Machine-learning estimates, not calculations

| formula | method | separation work [J/m^2] |
|---|---|---|
| Im-3m Fe(110) on I4/mmm Pt2Si(100) | estimated r2SCAN+rVV10 | 4.48 |